Estimates, from a fitted model

Table. ML-estimated volume per atom [Å³].
K₂WO₂F₄ 15.75
ScCo2Te 15.70
ZnO₁₂I₂N₄ 14.45
Rb₂SiI₆ 41.3
CdTi(PO₄)₂ (C2/m) 12.19
MgCdTeSe 29.8
K₂Li₅Y₇O₁₄ 13.77
CsSm₂TaO₆ 15.75
BaSrFeO₄ 14.18
Ho2SnPd 23.6
KH₃C₄O₄Br₄ 17.75
K2NaInSb2 33.7
La₄Ga₅Br₂ 25.3
Rb₄In₇As₇ (Cmcm) 30.0
Na₂RuCl₆ 24.2
NaEuPO₄ (Pnma) 12.96
ZnCdAsHO₅ (Pnma) 11.75
Ag₃AuO₂ 17.07
Rb₃Re₄I₃O₂₃ 16.21
BaKP3H3N3O6 12.54
LiCuFeF6 11.00
Fe₂P₄I₁₉Cl₃ 38.3
SrSc₂O₄ (strontium scandate) 12.64
Mn2Sb4Pb3O16 (P21/c) 13.07